Crystal, Symmetry, Functional, 589 nm birefringence
AcGaS3, No. 62, ML-r2SCAN shifted to the HSE06 gap, 0.085